These calculated values have been blurred a little, so none is exact

{"formula": "o-hafnium oxide", "sg": "No. 29", "case": "defect pair of the H interstitial and a vacant Hf site", "xc": "approximate HSE", "remark": "v_Hf–H_i(-5) may not be converged", "transition level (-3/-5) above Ev [eV]": 5.2}
{"formula": "A-lanthanum oxide", "case": "defect pair of the H interstitial and Ge on the La site", "xc": "approximate HSE", "remark": "the host may rearrange around Ge_La–H_i(0)", "transition level (+2/0) above Ev [eV]": 3.7}
{"formula": "monoclinic ZrO2", "sg": "P21/c", "case": "Nb on Zr's site next to interstitial O", "xc": "approximate HSE", "double acceptor level (-1/-2) above Ev [eV]": 4.1}
{"formula": "InGaZnO4", "sg": "P2/m", "case": "Hf on In's site next to Zn on Ga's site, an ordered alloy", "xc": "approximate HSE", "donor level (+1/0) above Ev [eV]": -0.04}
{"formula": "HZO", "sg": "No. 7", "case": "defect pair of Y on the Zr site and N on the O site, an ordered alloy", "xc": "approximate HSE", "transition level (0/-2) above Ev [eV]": 2.05}
{"formula": "alpha-alumina", "sg": "No. 167", "case": "defect pair of Mg on the Al site and Ge on the Al site", "xc": "approximate HSE", "transition level (0/-2) above Ev [eV]": 6.24}
{"formula": "4H-silicon carbide", "sg": "No. 186", "case": "defect pair of Ga on the Si site and Cl on the C site", "xc": "approximate HSE", "double donor level (+2/+1) above Ev [eV]": 2.15}
{"formula": "hafnon (hafnium silicate)", "case": "defect pair of B on the Si site and B on the Si site", "xc": "approximate HSE", "remark": "the host may rearrange around B_Si–B_Si(+1); a lower state of B_Si–B_Si(+1) may be missing", "transition level (+1/-2) above Ev [eV]": 1.79}